The following values are all machine-learning estimates of the named functional's results, rather than calculations or measurements. Some random noise has been added.

In ML-r2SCAN, the dopant segregation energy associated with an interstitial Al atom at the Sb/Si(110) interface (remark: an idealized interface) is -1.9 eV.
Applied to one Nb atom in an interstitial position at the interface of Si(110) with an overlayer of Er (remark: an idealized interface), ML-r2SCAN gives the best-site segregation energy as about -2.7 eV.
The value we adopt for the ML-r2SCAN minimum segregation energy (interface minus semiconductor interior, at the most favourable site) of one Mg atom in place of a host Si atom in the interfacial region of Cu2As (relaxed from COD 1527863)/Si(001) (remark: an idealized interface) is -1.7 eV.
For reference, the ML-r2SCAN best-site segregation energy for an interface between Sc and Si(001) containing a single O interstitial (remark: an idealized interface) is -3.79 eV.
We report the ML-r2SCAN segregation energy for an extra O atom between lattice sites placed at the YGa-on-Si(111) interface (remark: an idealized interface) as -1.77 eV.
Note on substitutional Te on the Si site at the plane of contact between V3Ge and Si(110) (remark: an idealized interface): interfacial segregation energy (energy at the preferred interface site, taking the semiconductor interior as zero) with ML-r2SCAN is -2.08 eV.
The bulk-to-interface transfer energy (dopant energy at the best interface site minus that in the semiconductor) that ML-r2SCAN assigns to the Bi-on-Ge substitution at the interface between YSn3 (relaxed from COD 4343790) and Ge(001) (remark: an idealized interface) is -1.6 eV.
